# A fitted model's guesses for possibly hypothetical materials

compound	space group	case	theory	E$_{f}$ [eV]
zirconium magnesium silicide Zr$_{4}$MgSi$_{2}$	Cmmm, orthorhombic	neutral vacant silicon site ($\mathrm{Va_{Si}}$), Si-rich	ML-r2SCAN	3.5